ML-r²SCAN+U gives MnBaS3(11-20) in P6_3/mmc, no. 194 (from the bulk band edges) an ionization potential of 5.39 eV.
ML-r2SCAN predicts that Ga2PdIr(100) in P4/mmm, no. 123 has a WF of 4.48 eV.
ML-r2SCAN predicts that GaMn4TiC2 in Fm-3m, no. 225 has a B0 of 147 GPa.
ML-G0W0 with spin-orbit coupling predicts that BaLi2SiS4 in P2_1, no. 4 has an estimated Eg of 4.88 eV.